Estimated by a model fitted to DFT

ML-estimated HSE06 hybrid DFT predicts that the (Al_W–C_Se) defect complex in 2H-WSe2 (space group P6_3/mmc) (remark: shallow levels aren't counted) has a (−1/0) acceptor level above the valence band of 0.32 eV.
surrogate HSE06 hybrid DFT gives the (Ag_La–Ca_La) defect complex in rhombohedral perovskite LaAlO3 (remark: shallow levels aren't counted) a (−3/−2) triple acceptor level above the valence band of 1.3 eV.